Machine-learning estimates for possibly hypothetical materials (not first-principles results)

## Ti₄Ag₃Sb₄Pd (space group P2/m, monoclinic)
ML-r2SCAN meta-GGA results
cohesive energy: 3.8 eV per atom

## Ag3O(NO2) (space group I4cm)
ML-r2SCAN meta-GGA results
shear wave velocity: 1.3 km s⁻¹

## PuPtH₆ (space group R3̄m, rhombohedral)
ML-r2SCAN meta-GGA results
Im ε_inter at ħω = 0.5 eV: 18

## CuAu2S4 (space group C2)
ML-r2SCAN, of the electrons alone, at long wavelengths results
refractive index (RI): 3.8

## Y₃PdIr₂Mn₂Ba (space group Cm, monoclinic)
ML-r2SCAN meta-GGA results
daylight transmittance of a 10 nm film: 29 %

## Ba₂Ni₄GaLa (space group R3, rhombohedral)
ML-r2SCAN meta-GGA results
second-order elastic constant C11: 79 GPa

## La₃AsTe₃ (space group P2₁/m, monoclinic)
ML-r2SCAN+rVV10 results
Debye temperature from the first moment of the phonon density of states: 198 K

## Ru₅Mn₄ (space group I4/m, tetragonal)
ML-r2SCAN meta-GGA results
mean sound speed: 3.4 km s⁻¹